Compound & Symmetry & System & Method & Energy to exchange two nearby atoms [eV] \\
\hline
Y$_{10}$HgTe$_{8}$Pb$_{2}$ & I4/m & Pb/Y site exchange, charge: 0 & ML-r²SCAN & 3.42 \\
TaPd$_{2}$ & P6$_{2}$22 & Pd/Ta site exchange, charge: 0 & ML-r²SCAN & 1.60 \\
Bi$_{15}$Cr & P$\bar{6}$m2 & Cr/Bi site exchange, charge: 0 & ML-r²SCAN & 1.50 \\
Li6SiNi9Ge3Pt3 & Cm & Li and Pt on each other's sites, charge: 0 & ML-r²SCAN & 0.19 \\
Ag$_{2}$Sb$_{4}$O$_{11}$ & R$\bar{3}$c & Ag/Sb site exchange, charge: 0 & ML-r²SCAN & 3.98 \\
Bi$_{3}$SbTe$_{6}$ & P2$_{1}$/m & Bi/Sb site exchange, charge: 0 & ML-r²SCAN+rVV10 & -0.06 \\
Ti2VN & P63/mmc & V and Ti on each other's sites, charge: 0 & ML-r²SCAN & 0.67 \\
ordered Al$_{0.125}$Ga$_{0.875}$As & F$\bar{4}$3m & Ga/Al site exchange, charge: 0 & ML-r²SCAN & -0.11 \\
AlScYIr & F$\bar{4}$3m & Al/Sc site exchange, charge: 0 & ML-r²SCAN & 0.71 \\
MgIn$_{4}$Sn$_{4}$ & I4/mmm & In/Sn site exchange, charge: 0 & ML-r²SCAN & 0.00 \\
W$_{3}$FeO$_{7}$ & P2$_{1}$ & W/Fe site exchange, charge: 0 & ML-r²SCAN+U & 1.62 \\
Ga2Cu3 & P4/nmm & Cu and Ga on each other's sites, charge: 0 & ML-r²SCAN & 0.29 \\
SrMgCuSi$_{2}$ & I$\bar{4}$m2 & Cu/Mg site exchange, charge: 0 & ML-r²SCAN & 0.22 \\
CrPd & P4/mmm & Cr/Pd site exchange, charge: 0 & ML-r²SCAN & 0.77 \\
La$_{2}$PtP$_{2}$ & P6$_{3}$/mmc & La/Pt site exchange, charge: 0 & ML-r²SCAN & 5.84 \\
Ge$_{3}$NbN$_{4}$ & P$\bar{3}$m1 & Nb/Ge site exchange, charge: 0 & ML-r²SCAN & 2.21 \\
Mn$_{2}$Ga$_{9}$Ge$_{5}$O$_{20}$ & Ia$\bar{3}$ & Ge/O site exchange, charge: 0 & ML-r²SCAN & 5.17 \\
KSb$_{2}$O$_{4}$ & Fd$\bar{3}$m & K/Sb site exchange, charge: 0 & ML-r²SCAN+U & 1.38 \\
Eu$_{3}$Zr$_{3}$Cu$_{10}$Rh$_{2}$ & I4mm & Cu/Rh site exchange, charge: 0 & ML-r²SCAN & 0.02 \\
Pd$_{2}$In & Pnma & In/Pd site exchange, charge: 0 & ML-r²SCAN & 1.35 \\
K$_{3}$Dy$_{2}$YTe$_{6}$ & C2/m & Dy/Y site exchange, charge: 0 & ML-r²SCAN+rVV10 & -0.04 \\
ZrBaS$_{3}$ & Pnma & Ba/Zr site exchange, charge: 0 & ML-r²SCAN+rVV10 & 3.65 \\
Mg7CoO8 & P4/mmm & Mg and Co on each other's sites, charge: 0 & ML-r²SCAN+U & 0.03 \\
TaNi$_{2}$Se$_{2}$ & Pnma & Ni/Ta site exchange, charge: 0 & ML-r²SCAN+rVV10 & 2.95 \\